Output of a DFT surrogate for real and hypothetical materials (not calculations):

ML-r²SCAN+rVV10 with HSE06 band edges predicts that 1L-WS2/TaC(100) (remark: this method failed a lab check) has an electron barrier height of 0.22 eV.